Estimated by a model fitted to DFT

Formula, Symmetry, System, Method, Remark, Result
wurtzite GaN, -, "extra, interstitial Cl atom beside F substituting for N", estimated HSE06, shallow levels aren't counted, ε(+3/+1) referenced to the valence band edge 0.8 eV
α-Al2O3, -, interstitial Na atom with one Hf atom in place of a host Al atom as its nearest neighbour, ML-HSE06, shallow levels aren't counted, "+2/+1 level, VBM-referenced 6.11 eV"
monoclinic HfO2, -, complex of a hafnium vacancy and a cobalt interstitial, surrogate HSE06, shallow levels aren't counted, 0/-1 charge-state transition energy above the VBM 1.75 eV
h-BN, -, Ta on B's site next to interstitial Li, ML-predicted HSE06, shallow levels aren't counted, position of the +2/+1 level above the VBM 1.96 eV
monoclinic ZrO2, -, first-neighbour pair formed by the Nb_Zr substitutional defect and interstitial Cr, ML-HSE06, shallow levels aren't counted, transition level above valence band (+2/+1) 3.34 eV
4H-SiC, -, 1NN complex of the Sc-on-Si substitution with one Mo atom in place of a host C atom, ML-predicted HSE06, shallow levels aren't counted, transition level above valence band (0/-1) 2.76 eV
silicon, -, substitutional Mg on the Si sublattice next to a Zn_Si substitution, ML-predicted HSE06, shallow levels aren't counted, transition level above valence band (+1/0) 0 eV
rutile TiO2, -, Mg_Ti-Sc_Ti pair, ML-estimated HSE06, shallow levels aren't counted, -1/-3 charge-state transition energy above the VBM 0.63 eV
ZB GaAs, -, Be_Ga-Cl_i pair, surrogate HSE06, shallow levels aren't counted, "-1/-2 level, VBM-referenced 1.16 eV"
wurtzite AlN, -, substitutional Ta on the Al sublattice beside substitutional Nb on the Al sublattice, surrogate HSE06, shallow levels aren't counted, -1/-2 thermodynamic level (from VBM) 5.43 eV
rutile SnO2, -, nearest-neighbor pair of strontium in place of one tin atom and carbon substituting for tin, surrogate HSE06, shallow levels aren't counted, 0/-1 level relative to the VBM 1.2 eV
bixbyite Sc2O3, -, vacancy of O next to interstitial Cr, surrogate HSE06, shallow levels aren't counted, ε(0/-1) above the valence band maximum 5.21 eV
β-Ga2O3, -, Si_O-Li_i complex, surrogate HSE06, shallow levels aren't counted, +1/-1 ionization level above the VBM 3.21 eV
α-quartz SiO2, -, single C atom replacing Si with substitutional K on the Si site as its nearest neighbour, surrogate HSE06, shallow levels aren't counted, location of ε(+1/0) above the valence band edge 1.54 eV
"Hf0.5Zr0.5O2 in hafnia's polar orthorhombic form, with Hf and Zr in alternate (001) planes", -, Be-on-Hf substitution and Ba on the Zr sublattice on neighbouring sites, ML-HSE06, shallow levels aren't counted, transition level for 0/-2 relative to the VBM 1.5 eV
MgO, Fm-3m, 1NN complex of La substituting for Mg with one Fe atom in an interstitial position, ML-HSE06, shallow levels aren't counted, +1/0 level relative to the VBM 6.36 eV